According to ML-r2SCAN+rVV10 with HSE06 band edges, a Co2FeAl (110) contact to NaInSe2 (01-12) (remark: this method failed a lab check) has an electron barrier of 0.11 eV.